Calculated results with some random noise added

approximate HSE06 gives one Y atom in place of a host Hf atom immediately neighbouring one Y atom in place of a host Hf atom in polar orthorhombic HfO2 (remark: the host may rearrange around Y_Hf–Y_Hf(+2); the host may rearrange around Y_Hf(+1)) a binding energy (positive if they attract) (Y_Hf(+1) + Y_Hf(+1) → Y_Hf–Y_Hf(+2)) of 0.03 eV.
approximate HSE06 predicts that a vacant zinc site beside indium substituting for zinc in cubic ZnSe has a binding energy (positive if they attract) (Fermi level at mid-gap) of 0.78 eV.